InHf3C2S2 [P3m1], Hf and In on each other's sites, charge: 0
functional: ML-r2SCAN meta-GGA
defect formation energy E_form of a closely spaced antisite pair: 4.00 eV

(La₂O₃)₀.₅₀₄(MgO)₀.₃₇₆(SiO₂)₀.₁₂ glass
functional: ML-r2SCAN with HSE06's shift
remark: a learned potential made the glass; this method failed a lab check
predicted optical band gap E_g from the Tauc plot: 5.11 eV